Estimated by a model fitted to DFT

Task: estimate the ML-r2SCAN+rVV10 result for I41/amd Sn(100) on Pnma SrSnO3(010) (remark: this method failed a lab check: work of separation).
Answer: work of separation W<sub>sep</sub> 1.1 J/m2

Q: What does ML-r2SCAN+rVV10 give for cubic SrCl<sub>2</sub> (111)/γ-KNO<sub>3</sub> (11-20)?
A: The work of separation W<sub>sep</sub> is 0.3 J/m2.

Q: What does ML-r2SCAN+rVV10 give for tetragonal BiOF (001)/trigonal AgScSe<sub>2</sub> (10-14)?
A: The work of separation W<sub>sep</sub> is 0.6 J/m2.

Task: estimate the ML-r2SCAN+rVV10 result for hexagonal Cd (0001)/tetragonal Mo<sub>2</sub>N (001).
Answer: work of separation W<sub>sep</sub> 1.8 J/m2

Task: estimate the ML-r2SCAN+rVV10 result for P42/mmc PtS(001) on Fm-3m SrTe(100).
Answer: work of separation W<sub>sep</sub> 0.4 J/m2

Task: estimate the ML-r2SCAN+rVV10 result for pyrite-type PdAs<sub>2</sub> (110)/B2 TlCl (110) (remark: this method failed a lab check: work of separation).
Answer: work of separation W<sub>sep</sub> 0.5 J/m2

Task: estimate the ML-r2SCAN+rVV10 result for cubic Cu<sub>3</sub>Au (100)/hexagonal InN (11-20) (remark: this method failed a lab check: work of separation).
Answer: work of separation W<sub>sep</sub> 2.2 J/m2

Task: estimate the ML-r2SCAN+rVV10 result for cubic Co<sub>2</sub>MnGa (100)/Cu3Au-type HfIr<sub>3</sub> (100).
Answer: work of separation W<sub>sep</sub> 6.7 J/m2

Q: What does ML-r2SCAN+rVV10 give for orthorhombic Ag<sub>2</sub>BaSnS<sub>4</sub> (001)/monoclinic ScTaO<sub>4</sub> (010)?
A: The work of separation W<sub>sep</sub> is 0.6 J/m2.

Task: estimate the ML-r2SCAN+rVV10 result for cubic perovskite KMgH<sub>3</sub> (110)/tetragonal CuGaSe<sub>2</sub> (101).
Answer: work of separation W<sub>sep</sub> 0.9 J/m2

Task: estimate the ML-r2SCAN+rVV10 result for Fd-3m MgCu2(100) on Pm-3m VIr3(110).
Answer: work of separation W<sub>sep</sub> 3.9 J/m2

Task: estimate the ML-r2SCAN+rVV10 result for tetragonal SnO<sub>2</sub> (100)/orthorhombic YAlO<sub>3</sub> (100).
Answer: work of separation W<sub>sep</sub> 1.4 J/m2

Q: What does ML-r2SCAN+rVV10 give for tetragonal BaWO<sub>4</sub> (001)/trigonal MgBe<sub>2</sub>N<sub>2</sub> (10-11)?
A: The work of separation W<sub>sep</sub> is 0.7 J/m2.

Q: What does ML-r2SCAN+rVV10 give for tetragonal Sn (101)/hexagonal SrPd<sub>5</sub> (10-10)?
A: The work of separation W<sub>sep</sub> is 3.3 J/m2.

Task: estimate the ML-r2SCAN+rVV10 result for Fm-3m Al(111) on P42/nmc HfO2(001) (remark: this method failed a lab check: work of separation).
Answer: work of separation W<sub>sep</sub> 1.2 J/m2

Q: What does ML-r2SCAN+rVV10 give for cubic CuBr (110)/rhombohedral NaInS<sub>2</sub> (10-14)?
A: The work of separation W<sub>sep</sub> is 0.5 J/m2.